At the ML-r2SCAN meta-GGA level, Lu$_{8}$S$_{3}$N$_{4}$O$_{3}$ [R$\bar{3}$m] shows a heat of formation of -2.7 eV per atom.
According to ML-r2SCAN meta-GGA, Sr$_{2}$ZnSbO$_{6}$ [R$\bar{3}$] has a heat of formation of -2.2 eV per atom.
According to ML-r2SCAN meta-GGA, Tl2Ag2TiTe4 [P42/mcm] has a heat of formation of -0.4 eV per atom.
According to ML-r2SCAN meta-GGA, Fe$_{2}$CuO$_{3}$ [P4/nmm] has a heat of formation of -1.2 eV per atom.
According to ML-DFT (PBEsol), Cs$_{2}$HgSiS$_{4}$ [I$\bar{4}$2m] has a heat of formation of -0.9 eV per atom.
According to ML-vdW-DF-cx, KPbOI [F-43m] has a heat of formation of -1.2 eV per atom.
At the ML-DFT (PBEsol) level, RaThHg$_{2}$Pb$_{2}$ [P$\bar{6}$m2] shows a heat of formation of -0.4 eV per atom.
According to ML-r2SCAN meta-GGA, ZrSc11 [P6/mmm] has a heat of formation of 0.1 eV per atom.